Estimates, from a fitted model

For each compound: ML-estimated fundamental band gap [eV]; ML-estimated CTE [10⁻⁶/K]; ML-estimated Debye temperature Θ_D [kelvins]; ML-estimated bulk modulus [GPa]; ML-estimated highest optical phonon frequency [cm⁻¹]
Te2O7 = 3.0 9 520 90 840
MnO0.82F0.18 = 4.2 12 450 130 470
Si12WI4O25 = 3.2 12 350 34 1300
CsYbHgS3 = 2.5 18 170 32 330
CdGa1.96In0.04S4 = 3.4 7.7 280 46 370
K0.05Ag0.95Cd2GaSe4 = 1.5 5.4 190 50 250
K0.85Rb0.15F (space group No. 225) = 10.2 33 310 31 230
Gd3.8Dy0.2InSbS9 = 2.1 13 260 65 370